# Output of a DFT surrogate for known or invented materials (not calculations)

Ba$_{2}$GaIrS$_{8}$Sr$_{2}$ (space group P2$_{1}$2$_{1}$2)
functional: ML-r2SCAN+U shifted to the HSE06 gap
direct optical absorption onset E$_{onset}$ at 1 μm⁻¹: 1.42 eV

Se2S3 (space group Pnma)
functional: ML-r2SCAN+rVV10 shifted to the HSE06 gap
direct optical absorption onset E$_{onset}$ at 1 μm⁻¹: 2.21 eV

K6HF5 (space group C2/m)
functional: ML-r2SCAN shifted to the HSE06 gap
direct optical absorption onset E$_{onset}$ at 1 μm⁻¹: 6.18 eV

Al$_{10}$Ge$_{2}$O$_{19}$ (space group R$\bar{3}$m)
functional: ML-r2SCAN shifted to the HSE06 gap
direct optical absorption onset E$_{onset}$ at 1 μm⁻¹: 6.24 eV

Br$_{5}$K$_{2}$Sb (space group C2)
functional: ML-r2SCAN+rVV10 shifted to the HSE06 gap
direct optical absorption onset E$_{onset}$ at 1 μm⁻¹: 2.89 eV

AsHO$_{5}$SrZn (space group P2$_{1}$2$_{1}$2$_{1}$)
functional: ML-r2SCAN shifted to the HSE06 gap
direct optical absorption onset E$_{onset}$ at 1 μm⁻¹: 5.61 eV

F$_{4}$Pd (space group Fdd2)
functional: ML-r2SCAN shifted to the HSE06 gap
direct optical absorption onset E$_{onset}$ at 1 μm⁻¹: 3.01 eV

K2NaCeF6 (space group Fm-3m)
functional: ML-r2SCAN+U shifted to the HSE06 gap
direct optical absorption onset E$_{onset}$ at 1 μm⁻¹: 6.55 eV

Cl$_{32}$Cu$_{8}$DyK$_{4}$Zr$_{3}$ (space group P2$_{1}$2$_{1}$2$_{1}$)
functional: ML-r2SCAN+U+rVV10 shifted to the HSE06 gap
direct optical absorption onset E$_{onset}$ at 1 μm⁻¹: 0.98 eV

Bi$_{4}$O$_{11}$Ta$_{2}$ (space group P$\bar{1}$)
functional: ML-r2SCAN shifted to the HSE06 gap+SOC
direct optical absorption onset E$_{onset}$ at 1 μm⁻¹: 3.80 eV

F$_{7}$Fr$_{3}$Y (space group Cm)
functional: ML-r2SCAN shifted to the HSE06 gap
direct optical absorption onset E$_{onset}$ at 1 μm⁻¹: 2.41 eV

Cs3Rb2LiI6 (space group C2/m)
functional: ML-r2SCAN shifted to the HSE06 gap+SOC
direct optical absorption onset E$_{onset}$ at 1 μm⁻¹: 4.58 eV

AlF$_{6}$NaSr (space group Pna2$_{1}$)
functional: ML-r2SCAN shifted to the HSE06 gap
direct optical absorption onset E$_{onset}$ at 1 μm⁻¹: 9.78 eV

O$_{15}$Pr$_{4}$SnTi$_{2}$Y$_{2}$ (space group I4$_{1}$/a)
functional: ML-r2SCAN shifted to the HSE06 gap
direct optical absorption onset E$_{onset}$ at 1 μm⁻¹: 5.11 eV

Rb3PbBr5 (space group P212121)
functional: ML-r2SCAN+rVV10 shifted to the HSE06 gap
direct optical absorption onset E$_{onset}$ at 1 μm⁻¹: 4.62 eV

Bi$_{3}$H$_{10}$N$_{17}$Se$_{6}$Zr$_{3}$ (space group P6$_{3}$/m)
functional: ML-r2SCAN+rVV10 shifted to the HSE06 gap
direct optical absorption onset E$_{onset}$ at 1 μm⁻¹: 2.71 eV